These calculated values have been blurred a little, so none is exact.

Approximate HSE06 acceptor ionization energy (0/-) for a monovacancy (VGe) in diamond-cubic germanium (Fd-3m): 0.10 eV.
Property: interstitial site energy at the interface, referenced to the main interface site; system: N substituting for Ge or Si at the interface of Ge grown on Si0.25Ge0.75(001) (1.59×10¹⁴ cm⁻²) (remark: another sort of site lies lower; the alloy is an ordered stand-in); approximate r²SCAN value: -1.20 eV.
Here the E_CBM - E(+/-) for a complex of silicon substituting for germanium and an interstitial hydrogen atom (Si(Ge)–H(i)) in α-quartz germanium dioxide (P3121) (remark: the host may rearrange around Si_Ge–H_i(-1)) is given by approximate HSE06 as about 0.6 eV.
Our approximate HSE06 estimate of the E_bind (neutral defects, isolated defects minus complex) for a complex of vanadium substituting for silicon and an interstitial fluorine atom in 4H-silicon carbide (P63mc) is about 1.78 eV.
The approximate r²SCAN value of the strongest segregation energy for the Se impurity in HCP Co at T = 600 K is about -0.50 eV.
Applied to the 2D heterostructure HfS2/MoS2, approximate r2SCAN+rVV10 with HSE06 band edges gives the barrier height for electrons going from MoS2 to HfS2 as -0.29 eV.
In approximate r²SCAN, the E_bind ((In(Cd)-V(Te))[+] from In(Cd)[+] + V(Te)[0], isolated defects minus complex) associated with a complex of indium substituting for cadmium and a tellurium-site vacancy (InCd–VTe) in zinc blende cadmium telluride is 0.7 eV.
What does approximate PBE0 give for the E_bind ((N(O)-N(O))[2+] from N(O)[0] + N(O)[2+], isolated defects minus complex) of a complex of nitrogen substituting for oxygen and nitrogen substituting for oxygen (NO–NO) in rutile tin dioxide (P42/mnm)? 2.62 eV.
Question: For a complex of nitrogen substituting for oxygen and sodium substituting for tin (NO–NaSn) in romarchite (tin monoxide), what is the E_bind (neutral defects, isolated defects minus complex) in approximate HSE06? Answer: about -1.36 eV.
